PtAl2 (Fm-3m, No. 225) by ML-DFT (r2SCAN) -> E_ZPE 40 meV per atom
K3O4 (P63/m) by ML-DFT (r2SCAN) -> E_ZPE 45 meV per atom
Sr3AlAs3 (Pnma, No. 62) by ML-DFT (r2SCAN) -> E_ZPE 27 meV per atom
Hf9S2 (I41/amd) by ML-DFT (r2SCAN) -> E_ZPE 27 meV per atom
TlH2PO3 (Pna21) by ML-DFT (r2SCAN) -> E_ZPE 132 meV per atom
RbNdSe2 (R-3m) by ML-r²SCAN+rVV10 -> E_ZPE 20 meV per atom
TaZn5 (Cmmm) by ML-DFT (r2SCAN) -> E_ZPE 27 meV per atom
Ac3NS3 (Pnma, No. 62) by ML-DFT (r2SCAN) -> E_ZPE 33 meV per atom
ZnSrF5 (C2/c, No. 15) by ML-r²SCAN+U -> E_ZPE 42 meV per atom
HgNi2O3 (Fdd2, No. 43) by ML-DFT (r2SCAN) -> E_ZPE 56 meV per atom
Li3GaN2 (P21/c) by ML-DFT (r2SCAN) -> E_ZPE 77 meV per atom
Ir3Sn (Pm-3n, No. 223) by ML-DFT (r2SCAN) -> E_ZPE 25 meV per atom
CrAs2S6 (R3) by ML-r²SCAN+rVV10 -> E_ZPE 41 meV per atom
SbN2F5 (Immm, No. 71) by ML-r²SCAN+rVV10 -> E_ZPE 63 meV per atom
PBO3 (Cc, No. 9) by ML-r²SCAN+rVV10 -> E_ZPE 109 meV per atom
LiFeS2 (I-42d, No. 122) by ML-DFT (r2SCAN) -> E_ZPE 46 meV per atom
Cs2CuI3 (Pnma, No. 62) by ML-r²SCAN+rVV10 -> E_ZPE 13 meV per atom
CrCuAs3PdSe8 (C2/m, No. 12) by ML-DFT (r2SCAN) -> E_ZPE 27 meV per atom
Sn(PO4)F (C2/c, No. 15) by ML-DFT (r2SCAN) -> E_ZPE 87 meV per atom
Ba9Ag3TeAs3O21 (R-3c) by ML-DFT (r2SCAN) -> E_ZPE 53 meV per atom
Y3BiO7 (Cmcm, No. 63) by ML-DFT (r2SCAN) -> E_ZPE 59 meV per atom
BNb4S8 (F-43m) by ML-DFT (r2SCAN) -> E_ZPE 52 meV per atom
GeS2 (P-3m1, No. 164) by ML-r²SCAN+rVV10 -> E_ZPE 42 meV per atom
Zr3Nb2C5 (R-3m, No. 166) by ML-DFT (r2SCAN) -> E_ZPE 70 meV per atom